These calculated values have been blurred a little, so none is exact.

For a system consisting of Pt_{i} diffusion in α-quartz silica (net charge 0), the approximate HSE06 hybrid DFT energy barrier for migration along [0 0 1] is 0.91 eV.
Density functional theory with approximate r2SCAN meta-GGA puts the migration energy in the (0 0 1) plane for In_{i} diffusion in bulk 2H-tungsten disulfide (singly positive) (remark: r2SCAN's barrier changed by -0.28 eV from the smaller supercell to the larger, so it may not be converged in the cell's size) at 1.31 eV.
Modelling B migration by the interstitial mechanism in Si2N2O (Cmc21, orthorhombic, charge +3) with approximate HSE06 hybrid DFT, one finds that the energy barrier for migration along [0 0 1] is about 1.6 eV.
Next is diffusion of boron-site indium via boron vacancies in zinc-blende boron arsenide (triply negative) (remark: The r2SCAN search in 216 sites also met a path whose top is at only about 3.4 eV), where approximate r2SCAN meta-GGA puts the migration energy (Em) for three-dimensional transport at about 3.85 eV.
The table lists the approximate HSE06 hybrid DFT energy barrier for migration along [0 0 1] for La migration by the interstitial mechanism in ZrSiO4 (I41/amd, zircon-type, charge +3) (remark: In r2SCAN a form with the displaced host atom further from the guest, or the host further rearranged, lies up to 0.2 eV below the lowest compact form) as about 2.0 eV.
Modelling In migration by the interstitial mechanism in Al2O3 (R-3c, corundum, charge +3) with approximate HSE06 hybrid DFT, one finds that the migration energy (Em) for three-dimensional transport is about 3.23 eV.
Using approximate r2SCAN meta-GGA, we find that the migration energy (Em) for three-dimensional transport for diffusion of silver-site titanium via silver vacancies in silver is about 0.7 eV.
For reference, the approximate HSE06 hybrid DFT migration energy (Em) for three-dimensional transport for diffusion of tin-site aluminum via tin vacancies in rutile tin dioxide (net charge -5) (remark: The guest and the vacancy have formal charges of one sign, so they may repel, and be kept together only by the definition) is 1.79 eV.
Approximate HSE06 hybrid DFT puts the energy barrier for migration along [0 0 1] for Cl_{i} diffusion in rutile germanium dioxide (singly negative) (remark: In r2SCAN a form with the displaced host atom further from the guest, or the host further rearranged, lies up to 0.3 eV below the lowest compact form) at 0.6 eV.
The predicted energy barrier for migration along [0 0 1] for Ga_{i} diffusion in α-quartz germanium dioxide (singly positive) (remark: The lowest form's or the saddle's largest moves, in the smaller cell and then in HSE06, add up to over 0.8 Å, so HSE06's value is less sure), using approximate HSE06 hybrid DFT, is about 1.42 eV.
The migration energy in the (0 0 1) plane that approximate HSE06 hybrid DFT assigns to Mn migration by the interstitial mechanism in SiC (P63mc, 4H, charge +2, unpaired electrons: 5) is about 2.73 eV.
Note that the approximate r2SCAN meta-GGA migration energy (Em) for three-dimensional transport for Sb migration by the interstitial mechanism in GaP (F-43m, zinc-blende, charge +1) is 1.4 eV.
The approximate HSE06 hybrid DFT data give the energy barrier for migration along [0 0 1] for Si_{i} diffusion in polar orthorhombic hafnium oxide (net charge +4) as 2.2 eV.
The approximate r2SCAN meta-GGA prediction for the migration energy in the (0 0 1) plane of F_{i} diffusion in 4H-silicon carbide (singly positive) is about 1.61 eV.
